Values estimated by a neural network (not calculations).

Q: What does ML-r²SCAN+U give for Na2Ni(PO4)F [P21/c]?
A: The hole effective mass is 7.5 m_e.

Task: estimate the ML-DFT (r2SCAN) result for Cs3 F4 Li1 [C2/m, no. 12].
Answer: hole effective mass 6.1 m_e

Task: estimate the ML-DFT (r2SCAN) result for CuCo2(PO4)2 [P-1].
Answer: hole effective mass 7.5 m_e

Q: What does ML-r²SCAN+U give for As3 Ga1 O12 Sc2 [P3121, no. 152]?
A: The hole effective mass is 8.2 m_e.

Q: What does ML-r²SCAN+rVV10 give for B2 Br4 Cl6 N2 P2 [Cmce, no. 64]?
A: The hole effective mass is 7.2 m_e.

Q: What does ML-r²SCAN+rVV10 give for K2TeI2Cl4 [I4/m]?
A: The hole effective mass is 1.36 m_e.

Q: What does ML-DFT (r2SCAN) give for Ba1 Ca3 H2 N2 [Cm, no. 8]?
A: The hole effective mass is 7.1 m_e.

Task: estimate the ML-r²SCAN+U result for O8 P2 Pu1 Te1 [P21/m, no. 11].
Answer: hole effective mass 7.1 m_e

Task: estimate the ML-r²SCAN+rVV10, without spin-orbit coupling, averaged at 300 K, over all directions result for Al1 Cu1 S4 Zn2 [I-4, no. 82].
Answer: ⟨mh*⟩ 1.51 m_e

Task: estimate the ML-DFT (r2SCAN) result for KThP3O10 [P212121].
Answer: hole effective mass 12.6 m_e

Q: What does ML-DFT (r2SCAN) give for Cd1 O4 U1 [P21/c, no. 14]?
A: The hole effective mass is 2.30 m_e.

Q: What does ML-DFT (r2SCAN) give for Al1 As2 Li1 Si1 [R3m, no. 160]?
A: The hole effective mass is 0.44 m_e.

Q: What does ML-r²SCAN+rVV10 give for H6 N4 O2 Si6 [P-1, no. 2]?
A: The hole effective mass is 2.31 m_e.

Task: estimate the ML-DFT (r2SCAN) result for Cr2 F12 Mg3 [P-421m, no. 113].
Answer: hole effective mass 30.1 m_e

Q: What does ML-HSE06 with spin-orbit coupling where it matters, averaged at 300 K, over all directions give for RaMg2Sb2 [P-3m1]?
A: The direction-averaged hole mass from HSE06 is 0.44 m_e.

Task: estimate the ML-DFT (r2SCAN) result for Na1 O3 Re1 S1 [P21/c, no. 14].
Answer: hole effective mass 6.6 m_e